Approximate values: calculated results with some random noise added.

For a pair made of W on the Hf site and Y on the Zr site (W_Hf–Y_Zr) in ordered Hf0.5Zr0.5O2 (Pc, alloy with ordered site occupancy), the E_CBM - E(+/0) at the approximate HSE06 level of theory is 2.8 eV.
For the E_CBM - E(+/0) of Mg on In's site next to Ti on In's site in bixbyite In2O3 (Ia-3), approximate HSE06 yields 2.01 eV.
We report the approximate HSE06 E_CBM - E(2-/3-) for a pair made of N on the O site and Ti on the Hf site (N_O–Ti_Hf) in baddeleyite-type HfO2 as 0.67 eV.
The approximate HSE06 data give the E_CBM - E(-/2-) for C on O's site next to Y on Hf's site in HfO2 (Pca21) as about 2.60 eV.
Approximate HSE06 predicts the E_CBM - E(+/0) for a pair made of Zr on the Y site and a vacancy on the O sublattice (Zr_Y–V_O) in cubic Y2O3 (Ia-3) to be 0.50 eV.
Using approximate HSE06, we find that the E_CBM - E(-/2-) for Be on B's site next to C on As's site in cubic BAs (F-43m) is about 1.05 eV.
The table lists the approximate HSE06 E_CBM - E(2+/0) for C on N's site next to C on N's site in Si2N2O (Cmc21) as about 5.74 eV.
For reference, the approximate HSE06 E_CBM - E(0/-) for a pair made of O on the Se site and the H interstitial (O_Se–H_i) in 2H-WSe2 is about 0.0 eV.
When a pair made of F on the S site and a vacancy on the Mo sublattice (F_S–V_Mo) in 2H-MoS2 (P63/mmc) is treated with approximate HSE06, the E_CBM - E(-/2-) is about 0.42 eV.
The approximate HSE06 value of the E_CBM - E(-/2-) for Au on Si's site next to Ga on Si's site in diamond cubic Si (Fd-3m) is about -0.32 eV.
Going by approximate HSE06, the E_CBM - E(0/-) for Ca on Hf's site next to Ca on Hf's site in monoclinic HfO2 (P21/c) (remark: the host may rearrange around Ca_Hf–Ca_Hf(0); the host may rearrange around Ca_Hf–Ca_Hf(-1)) should be about 5.3 eV.
Within the approximate HSE06 approximation, the E_CBM - E(3+/+) for a pair made of O on the C site and the H interstitial (O_C–H_i) in 4H-SiC takes the value about 2.0 eV.
Result for a pair made of substitutional Al and substitutional B (Al_C–B_C) in cubic diamond (C), approximate HSE06 level, E_CBM - E(+/0): about 5.14 eV.
The entry for C on O's site next to Ti on Hf's site in HfO2 (Pca21) (remark: the host may rearrange around C_O–Ti_Hf(+4)) records the approximate HSE06 E_CBM - E(4+/2+) as 3.2 eV.
Applied to C on O's site next to Ti on Ga's site in β-Ga2O3 (C2/m), approximate HSE06 gives the E_CBM - E(+/-) as about 0.8 eV.
With approximate HSE06, the E_CBM - E(2+/+) for Cl on O's site next to Cl on O's site in Cu2O (Pn-3m) is 1.6 eV.
The predicted E_CBM - E(-/2-) for a pair made of a vacancy on the O sublattice and a vacancy on the O sublattice (V_O–V_O) in hexagonal GeO2 (remark: at or just beyond a band edge in HSE06), using approximate HSE06, is about -0.11 eV.
Result for interstitial H next to interstitial H in HfSiO4 (I41/amd), approximate HSE06 level, E_CBM - E(2+/0): 3.57 eV.
